In3TaS7 in P-1 / ML-DFT (r2SCAN) / conduction-band effective mass 0.68 m_e
AlAs0.25P0.4375Sb0.3125–ZnS heterointerface, strained to GaAs (110) / ML-HSE06+SOC (remark: this method failed a lab check) / valence band offset of AlAs0.25P0.4375Sb0.3125 with respect to ZnS 1.43 eV
Rb4GeSe4 in P4_2/nmc, neutral Se vacancy (VSe), Se-rich growth conditions / ML-r2SCAN+rVV10 / defect formation energy 2.20 eV
bilayer of PtTeS / ML-r2SCAN+rVV10 (remark: this method failed a lab check) / ideal work of separation 0.359 J m-2
YScMgZn in P4mm / ML-DFT (r2SCAN) / E_f -0.21 eV per atom
HfSiO4(101) covered by Cu(111) / ML-r2SCAN+rVV10 (remark: this method failed a lab check) / work of separation W_sep 1.09 J m-2
(101)-oriented ZrB surface in Pnma / ML-DFT (r2SCAN) / energy of oxygen adsorption with the regularized-restored SCAN (r²SCAN) functional -3.27 eV
(10-10)-oriented InGaO3 surface in P6_3/mmc / ML-RPBE / ΔE_COOH* (RPBE) -0.06 eV
Ag3Ta/Al2O3 gate stack, with 7 O/nm² at the interface / ML-DFT (r2SCAN) (remark: a learned potential made the glass) / ideal work of separation with unrelaxed surfaces 2.54 J m-2
(11-1)-oriented ordered GeSe0.2Te0.8 surface in C2/m / ML-r2SCAN+rVV10 / ionisation energy 4.51 eV
InxGa1−xAs (x = 0.125)–GaAs1−xSbx (x = 0.25) heterointerface, strained to Si0.25Ge0.75 (110) / ML-HSE06+SOC (remark: this method failed a lab check) / valence band offset of In0.125Ga0.875As with respect to GaAs0.75Sb0.25 -0.33 eV
MgYGa5 in P4/mmm / ML-DFT (r2SCAN) / shear elastic modulus 27.3 GPa